Learned estimates of DFT results (not calculations):

Within ML-r2SCAN with HSE06's shift, amorphous Ti44Al28Hf28 oxide (remark: a learned potential made the glass; this method failed a lab check) is found to have an estimated optical band gap (Tauc) of 4.22 eV.
Within ML-r2SCAN on a learned potential's paths, Ag diffusion via vacancies in BaAgSb [Fddd] (path: the easiest) is found to have an activation energy for migration of 0.84 eV.